Surrogate-model predictions

## Mo<sub>2</sub>B(001) [I4/mcm]/FePt(100) [P4/mmm]
estimated r2SCAN+rVV10 results
separation work: 5.2 J/m^2

## W(111) [Pm-3n]/Zr<sub>5</sub>Te<sub>6</sub>(10-10) [P-3m1]
estimated r2SCAN+rVV10 results
separation work: 3.1 J/m^2

## TaNi<sub>2</sub>(110) [I4/mmm]/MgSe(100) [Fm-3m]
estimated r2SCAN+rVV10 results
remark: this method failed a lab check: work of separation
separation work: 1.7 J/m^2

## ZrPtGe(001) [Pnma]/RbErS<sub>2</sub>(0001) [R-3m]
estimated r2SCAN+rVV10 results
remark: this method failed a lab check: work of separation
separation work: 0.5 J/m^2

## LiGa(110) [Fd-3m]/PrMg(110) [Pm-3m]
estimated r2SCAN+rVV10 results
separation work: 1.6 J/m^2

## PtGe<sub>2</sub>(110) [Pnnm]/ZnTe(100) [F-43m]
estimated r2SCAN+rVV10 results
remark: this method failed a lab check: work of separation
separation work: 0.7 J/m^2

## Mo<sub>3</sub>Si(110) [Pm-3n]/WC(11-20) [P-6m2]
estimated r2SCAN+rVV10 results
separation work: 5.1 J/m^2

## Pt(111) [Fm-3m]/Ni<sub>3</sub>S<sub>2</sub>(10-11) [R32]
estimated r2SCAN+rVV10 results
separation work: 2.4 J/m^2

## Ba<sub>2</sub>TiO<sub>4</sub>(010) [P2<sub>1</sub>/c]/SrBiO<sub>3</sub>(011) [P2<sub>1</sub>/c]
estimated r2SCAN+rVV10 results
separation work: 1.4 J/m^2

## Pm-3m NbIr3(100) on Pm-3m LaMg(100)
estimated r2SCAN+rVV10 results
separation work: 4.3 J/m^2

## Sn(100) [I4<sub>1</sub>/amd]/MgBr<sub>2</sub>(0001) [P-3m1]
estimated r2SCAN+rVV10 results
remark: this method failed a lab check: work of separation
separation work: 0.3 J/m^2

## I4/mmm In(110) on P-3m1 TiTe2(0001)
estimated r2SCAN+rVV10 results
separation work: 0.5 J/m^2